Rough figures, taken from calculations and perturbed at random

## m-HfO2, complex of C in place of one O atom and La replacing a Hf atom
approximate HSE06 results
energy released by the reaction C_O(-2) + La_Hf(-1) → C_O–La_Hf(-3): -1.16 eV